Rough figures, taken from calculations and perturbed at random

Calculations on interstitially diffusing Zr carrying total charge +4 in polar orthorhombic HfO2 with approximate r2SCAN (remark: r2SCAN's barrier changed by +0.48 eV from the smaller supercell to the larger, so it may not be converged in the cell's size) yield a rate-limiting migration barrier (along [0 0 1]) of 2.86 eV.
Calculations on a Zr atom occupying an Al site beside Y in place of one Al atom in alpha-Al2O3 (R-3c) with approximate HSE06 yield a position of the 0/-1 level above the VBM of 6.66 eV.